1. Ga4GeSe8 (space group R3m, no. 160): ML-HSEsol predicted electronic band gap 0.2 eV
2. Rb3Zn2PdF9 (space group P-3m1, no. 164): ML-DFT-HSE06 predicted electronic band gap 3.7 eV
3. ordered Mg0.25Hg0.75Te (space group P-43m, no. 215): ML-DD-r2SCANH with spin-orbit coupling predicted electronic band gap 0.6 eV
4. H14SBr3NO13 (space group R3m): ML-DFT-HSE06 predicted electronic band gap 5.7 eV
5. Cs2SiSe4 (space group C2/m): ML-DFT-HSE06 predicted electronic band gap 2.9 eV
6. BaVO2(PO4) (space group P21/c, no. 14): ML-G0W0 with spin-orbit coupling predicted electronic band gap 5.0 eV
7. CuInSiS4 (space group I-4, no. 82): ML-DFT-HSE06 predicted electronic band gap 2.8 eV
8. Sr2Li3Hf7PO20 (space group Cc, no. 9): ML-DD-RSH-CAM with spin-orbit coupling predicted electronic band gap 7.5 eV